Estimated by a model fitted to DFT

| crystal | theory | remark | result |
|---|---|---|---|
| Sn(110) [I4_1/amd] on top of Mo2N(001) [I4_1/amd] | ML-estimated r2SCAN+rVV10 | - | work of separation (WoS) 2.33 J m⁻² |
| Fm-3m DyH2(110) on 4H SiC(10-10) | ML-estimated r2SCAN+rVV10 | this method failed a lab check: work of separation | work of separation (WoS) 2.32 J m⁻² |
| Pmmn TaNi3(100) on Pm-3m HoHg(111) | ML-estimated r2SCAN+rVV10 | - | work of separation (WoS) 3.19 J m⁻² |
| CoGe(001) [C2/m] on top of Al2O3(100) [C2/m] | ML-estimated r2SCAN+rVV10 | this method failed a lab check: work of separation | work of separation (WoS) 1.03 J m⁻² |
| YAg(110) [Pm-3m] on top of Cu(111) [Fm-3m] | ML-estimated r2SCAN+rVV10 | - | work of separation (WoS) 2.76 J m⁻² |
| Be(0001) on TiO2(100) (rutile structure) | ML-estimated r2SCAN+rVV10 | this method failed a lab check: a work of adhesion's change between two substrates | interfacial cleavage energy 1.37 J m⁻² |
| MoO2(001) [P4_2/mnm] on top of FeRh(100) [Pm-3m] | ML-estimated r2SCAN+rVV10 | - | work of separation (WoS) 3.19 J m⁻² |
| HfTe3(001) [P2_1/m] on top of Mg2NF(001) [I4_1/amd] | ML-estimated r2SCAN+rVV10 | this method failed a lab check: work of separation | work of separation (WoS) 0.52 J m⁻² |